ML-HSE06 + SOC predicts that In0.3125Al0.375Ga0.3125Sb/InAs0.25P0.75 on InP(001) (remark: this method failed a lab check) has a hole barrier from the first layer into the second of 1.11 eV.

ML-HSE06 + SOC gives In0.5Ga0.5As/In0.125Ga0.875As0.625P0.375 on InP(001) (remark: this method failed a lab check) a hole barrier from the first layer into the second of -0.06 eV.

ML-HSE06 + SOC predicts that the GaAsSb (Sb content 50%)/InAlP (In content 62.5%) interface, (001) orientation, at the in-plane lattice constant of InP (remark: this method failed a lab check) has a hole barrier from the first layer into the second of 0.89 eV.

ML-HSE06 + SOC gives Al0.3125Ga0.6875Sb/In0.4375Al0.5625As on InP(001) (remark: this method failed a lab check) a hole barrier from the first layer into the second of 1.05 eV.

ML-HSE06 + SOC predicts that the In$_{0.875}$Al$_{0.125}$As$_{0.9375}$P$_{0.0625}$/Hg$_{0.25}$Cd$_{0.75}$Se$_{0.9375}$Te$_{0.0625}$ interface, (001) orientation, at the in-plane lattice constant of InP (remark: this method failed a lab check) has a hole barrier from the first layer into the second of 0.40 eV.

ML-HSE06 + SOC gives the GaAsSb (Sb content 50%)/In$_{0.5}$Al$_{0.5}$As$_{0.6875}$Sb$_{0.3125}$ interface, (001) orientation, at the in-plane lattice constant of GaAs (remark: this method failed a lab check) a hole barrier from the first layer into the second of 0.22 eV.

ML-HSE06 + SOC predicts that In0.4375Ga0.5625As/In0.5625Al0.3125Ga0.125P on In0.5625Al0.4375P(001) (remark: this method failed a lab check) has a hole barrier from the first layer into the second of 0.76 eV.

ML-HSE06 + SOC gives the InAlAs (In content 68.75%)/InAs interface, (110) orientation, at the in-plane lattice constant of GaSb (remark: this method failed a lab check) a hole barrier from the first layer into the second of -0.06 eV.